# Output of a DFT surrogate for real and hypothetical materials (not simulated directly)

crystal; space group; system; theory; result
tetragonal Ga4Au5Ni; P4/mmm; -; ML-r²SCAN; reflectance at a wavelength of 550 nm 70.0 %
triclinic PbTiMg2Si2O10; P-1; temperature: 300 K; ML-r²SCAN; median mean free path of heat-carrying phonons 13.6 nm
orthorhombic Nb3Ru2La; Cmcm; -; ML-r²SCAN; real part of the dielectric constant at a wavelength of 633 nm 2.2
La11Y5O24; C2; -; ML-r²SCAN; electronic polarizability αe 81 Å³ per formula unit
orthorhombic Bi3V2TiO12; Pnma; -; ML-r²SCAN; maximum local magnetic moment 0.176 μ_B
tetragonal Fe17Y2B8C; P42/n; -; ML-r²SCAN; interband contribution to ε2 at 1 eV 38.0
orthorhombic PdCuKCl5; Pnma; -; ML-r²SCAN+U; largest magnetic moment from the spin density integrated over an atomic sphere 0.66 μ_B
tetragonal Sr6Ra4Ge5Te10S10; I41md; -; ML-r²SCAN+rVV10; DOS effective mass m*_DOS (holes) 1.03 m0